Surrogate-model predictions

CuAu(101)/Ni₃S₂(101̄1) / surrogate r²SCAN+rVV10 / work of separation 1.52 J/m²
Na₂O(110)/Mg₃Sb₂(0001) / surrogate r²SCAN+rVV10 / work of separation 1.58 J/m²
I4/mmm WSi2(001) on Pnma SrCaGe(001) / surrogate r²SCAN+rVV10 (remark: this method failed a lab check: work of separation) / work of separation 1.77 J/m²
CaCd₂P₂(0001)/rhombohedral Ga₂O₃(0001) / surrogate r²SCAN+rVV10 / work of separation 1.14 J/m²
Mo₃Ga(100)/LiTa₃O₈(110) / surrogate r²SCAN+rVV10 (remark: this method failed a lab check: work of separation) / work of separation 1.45 J/m²